Estimates for ideal, clean interfaces

ML-r²SCAN+rVV10 predicts that body-centered cubic Na (111)/cubic CoSi (111) has a work of separation per unit area of 1.67 J m⁻².

ML-r²SCAN+rVV10 gives CrB-type NiB (010)/chalcopyrite AgInTe2 (001) (remark: this method failed a lab check: work of separation) a work of separation per unit area of 1.54 J m⁻².